Machine-learning estimates, not calculations

[ML-predicted r2SCAN+rVV10] Pm-3m BaNbO3(100) on F-43m ZnS(110) (remark: this method failed a lab check: work of separation): work of separation = 0.84 J/m²
[ML-predicted r2SCAN+rVV10] Nb2C(100) (Pnma)/RbDyS2(10-11) (R-3m) interface (remark: this method failed a lab check: work of separation): work of separation = 1.73 J/m²
[ML-predicted r2SCAN+rVV10] SrTiO3(110) (Pm-3m)/Ga2AsP(112) (P-4m2) [zincblende (110)] interface: work of separation = 1.24 J/m²
[ML-predicted r2SCAN+rVV10] PtAl(100) (P213)/K2PtCl4(001) (P4/mmm) interface (remark: this method failed a lab check: work of separation): work of separation = 0.35 J/m²
[ML-predicted r2SCAN+rVV10] Pnma Ni3B(001) on Fm-3m CdO(100) (remark: this method failed a lab check: work of separation): work of separation = 2.68 J/m²
[ML-predicted r2SCAN+rVV10] P42/nmc ZrO2(101) on Pmn21 AgCd2GaS4(110): work of separation = 0.63 J/m²
[ML-predicted r2SCAN+rVV10] P63mc InN(10-10) on R3m KBrO3(11-20): work of separation = 0.75 J/m²
[ML-predicted r2SCAN+rVV10] Au(111)/K2NiF4-structured Sr2TiO4(001) interface (remark: this method failed a lab check: a work of adhesion's change between two substrates): work of separation = 0.81 J/m²
[ML-predicted r2SCAN+rVV10] InAs(100) (F-43m)/Sc2Si2O7(010) (C2/m) interface: work of separation = 0.91 J/m²
[ML-predicted r2SCAN+rVV10] Nb5Si3(100) (I4/mcm)/HfO2(100) (Pca21) interface (remark: this method failed a lab check: work of separation): work of separation = 2.08 J/m²
[ML-predicted r2SCAN+rVV10] TaSb2(10-1) (C2/m)/Rh(100) (Fm-3m) interface: work of separation = 3.02 J/m²
[ML-predicted r2SCAN+rVV10] HfW2(100) (Fd-3m)/ZnS(100) (F-43m) interface (remark: this method failed a lab check: work of separation): work of separation = 3.63 J/m²
[ML-predicted r2SCAN+rVV10] Ti2AlC(0001) (P63/mmc)/ZrS(001) (P4/nmm) interface: work of separation = 3.02 J/m²
[ML-predicted r2SCAN+rVV10] Ho(0001) (P63/mmc)/SrS2(001) (I4/mcm) interface (remark: this method failed a lab check: work of separation): work of separation = 3 J/m²
[ML-predicted r2SCAN+rVV10] BiOI(001) (P4/nmm)/Cu2WS4(001) (I-42m) interface: work of separation = 0.26 J/m²
[ML-predicted r2SCAN+rVV10] Nb2GaC(10-10) (P63/mmc)/ZrN(100) (Fm-3m) interface: work of separation = 2.74 J/m²
[ML-predicted r2SCAN+rVV10] HoMg(110) (Pm-3m)/YOF(0001) (R-3m) interface (remark: this method failed a lab check: work of separation): work of separation = 0.71 J/m²
[ML-predicted r2SCAN+rVV10] MgAu(110) (Pm-3m)/La2O3(110) (Ia-3) interface (remark: this method failed a lab check: work of separation): work of separation = 0.91 J/m²
[ML-predicted r2SCAN+rVV10] Nb2GaC(0001) (P63/mmc)/LaH2(110) (Fm-3m) interface: work of separation = 1.96 J/m²
[ML-predicted r2SCAN+rVV10] Cr2AlC(0001) (P63/mmc)/ZrAl3(001) (I4/mmm) interface: work of separation = 4.53 J/m²
[ML-predicted r2SCAN+rVV10] Na(110) (Im-3m)/GaSb(110) (F-43m) interface (remark: this method failed a lab check: work of separation): work of separation = 0.99 J/m²
[ML-predicted r2SCAN+rVV10] Ni3P(110) (I-4)/Ag2F(01-11) (P-3m1) interface: work of separation = 1.65 J/m²
[ML-predicted r2SCAN+rVV10] LuRh2(111) (Fd-3m)/Ti(0001) (P63/mmc) interface: work of separation = 5.85 J/m²
[ML-predicted r2SCAN+rVV10] GeSe(100) (Pnma)/Ho2O2Se(0001) (P-3m1) interface: work of separation = 0.44 J/m²